CaHgO2(0001) surface (P63/mmc, no. 194) was studied in ML-r²SCAN, where its IP equals 5.10 eV.
Within ML-r2SCAN+rVV10, bilayer NaB(OH)4 (remark: this method failed a lab check) is found to have a work of adhesion of 0.563 J/m^2.
monolayer GaSe contacted by Zr(0001) was studied in ML-r2SCAN+rVV10 with HSE06 band edges (remark: this method failed a lab check), where its n-type barrier height equals 1.60 eV.
Within ML-r²SCAN, C14H18O2 (P-1, no. 2) is found to have a static dielectric constant of 3.69.
Ti12IrAu3 (C2/m) was studied in ML-r²SCAN, where its Drude plasma frequency equals 2.17 eV.
CrNi3Rh3Se4S2 (P1) was studied in ML-r²SCAN, where its shear modulus μ equals 49 GPa.
Within ML-r2SCAN+D4, OPoTi(100) surface (P21/m, no. 11) is found to have a surface formation energy of 0.16 J/m^2.
Within ML-HSE06, Al2Mg2O7Sr2 (P21/c, no. 14) is found to have a predicted electronic band gap of 5.49 eV.